Estimates for ideal, clean interfaces

LaSe(100)/SrZn2As2(0001) | surrogate r2SCAN+rVV10 (remark: this method failed a lab check: work of separation) | work of separation (WoS) 0.93 J/m2